Machine-learning estimates, not calculations

Calculations on a nearest-neighbor pair of interstitial nitrogen and scandium on the hafnium site in m-HfO2 with ML-HSE06 yield a binding energy (positive if they attract) (Fermi level at the conduction band's bottom) of -0.44 eV.
Calculations on a C atom at an interstitial site paired with a Li interstitial in wurtzite GaN (space group P63mc) with ML-predicted HSE06 (remark: shallow levels aren't counted) yield a position of the +1/0 level above the VBM of 2.31 eV.
Calculations on a single Al atom replacing C immediately neighbouring the Ni interstitial in C (space group Fd-3m) with estimated HSE06 yield a pair binding energy at total charge 0 of 1.91 eV.
Calculations on an interstitial O atom next to Ag occupying one C site in 3C-SiC with surrogate HSE06 yield a complex binding energy for total charge -2 of 0.91 eV.
With ML-predicted HSE06, we obtain for Pd on Si's site next to Zr on Si's site in diamond cubic Si (space group Fd-3m) (remark: shallow levels aren't counted) a (0/-1) level measured from the valence band maximum of 0.9 eV.
Calculations on the Ba_Al-V_Al complex in α-Al2O3 (space group R-3c) with ML-HSE06 (remark: shallow levels aren't counted) yield a +2/+1 charge-state transition energy above the VBM of 0.64 eV.
With ML-predicted HSE06, we obtain for B at a site normally held by Ga and Mo substituting for Ga on neighbouring sites in β-Ga2O3 (space group C2/m) (remark: shallow levels aren't counted) a transition level below conduction band (+2/+1) of 2.06 eV.
Calculations on migration of interstitial molybdenum in ZrO2 (space group P42/nmc) (tetragonal, charge +2) with estimated r2SCAN yield an activation energy for migration of 2.18 eV.
With ML-estimated HSE06, we obtain for the Zn vacancy beside Ba substituting for Zn in wurtzite ZnO (space group P63mc) a binding energy (positive if they attract) (Ba_Zn(0) + v_Zn(+1) → Ba_Zn–v_Zn(+1)) of 1.51 eV.
Calculations on Zr on Sn's site next to a vacancy of O in rutile SnO2 with ML-predicted HSE06 yield a complex binding energy for total charge +1 of -0.05 eV.
With ML-predicted HSE06, we obtain for the Cd_Si-H_i complex in α-quartz SiO2 (remark: shallow levels aren't counted) a +1/0 ionization level above the VBM of 0.79 eV.
With ML-estimated HSE06, we obtain for the Ta_Si-V_Si pair in hafnon, HfSiO4 (remark: shallow levels aren't counted) a ε(+1/0) above the valence band maximum of 1.88 eV.
Calculations on the first-neighbour pair formed by O at a site normally held by N and Li on the Si sublattice in β-Si3N4 (space group P63/m) with surrogate HSE06 yield a binding energy (positive if they attract) (Fermi level at mid-gap) of 3.49 eV.
With ML-estimated HSE06, we obtain for the nearest-neighbour configuration of the C_B substitutional defect and P on the N sublattice in bulk hexagonal BN a stabilization energy of the pair in C_B(+1) + P_N(0) → C_B–P_N(+1) of 1.05 eV.